# Values estimated by a neural network for known or invented materials

Calculations on monoclinic H12 O6 P2 Pb1 Te12 in C2/c, no. 15 with ML-r2SCAN with spin–orbit coupling yield a valence spin splitting of 0.00 meV.
Calculations on NaZr2Te3 in Cmme with ML-DFT (r2SCAN) yield a Young's modulus of 70 GPa.
With ML-DFT (r2SCAN), we obtain for monoclinic Hf2 In1 P4 Y1 in P2/m, no. 10 a reflectance (dip in reflectance) of 38.5 %.
Calculations on tetragonal Al6 O12 Se1 Sr4 in P-4m2, no. 115 with ML-DFT (r2SCAN) yield a highest phonon frequency of 965 cm-1.
Calculations on orthorhombic Au1 Cs5 Nb6 in Immm, no. 71 with ML-DFT (r2SCAN) yield an interband ε2 (0.75 eV) of 20.2.
With ML-r2SCAN+rVV10, we obtain for orthorhombic Be31 Fe1 O32 in Fmm2, no. 42 a cohesive energy of 6.25 eV/atom.
With ML-r2SCAN with HSE06 band edges, we obtain for Sc on Pt's site in PtSc6Ge2O9 in Fm-3m (remark: further charges may be stable) a transition level below conduction band (+1/0) of 0.91 eV.
Calculations on tetragonal Fe7 Ge2 Sc1 Ti1 in P4/m, no. 83 with ML-DFT (r2SCAN) yield a wavelength (dip in reflectance) of 456 nm.
With ML-hybrid DFT (HSE06), we obtain for a substitutional B impurity at the Se site in monoclinic Li3 S2 Sb1 Se2 in C2, no. 5 (remark: further charges may be stable) a transition level below conduction band (0/-1) of 0.88 eV.
Calculations on tetragonal Cu1 Hf1 Pt2 in P4/mmm, no. 123 with ML-DFT (r2SCAN) yield an elastic constant (C11) of 290 GPa.
Calculations on tetragonal Cr4 Dy8 Th1 in I4/mmm, no. 139 with ML-DFT (r2SCAN) yield a universal anisotropy index of 0.191.
Calculations on orthorhombic O1 Y2 Zr1 in Cmcm, no. 63 with ML-DFT (r2SCAN) yield an elastic constant (C13) of 57 GPa.
Calculations on Ca3SnS4 in Cc with ML-r2SCAN with spin–orbit coupling yield a conduction spin splitting of 55.8 meV.
With ML-DFT (r2SCAN), we obtain for tetragonal Ir2 Si1 V1 in P4/mmm, no. 123 an interband ε2 (0.5 eV) of 22.9.
With ML-DFT (r2SCAN), we obtain for trigonal Bi3 I3 O1 S2 in P31m, no. 157 a Poisson ratio of 0.260.
With ML-DFT (r2SCAN), we obtain for NdScBSbO7 in I41/amd a distance to the next conduction band of 0.48 eV.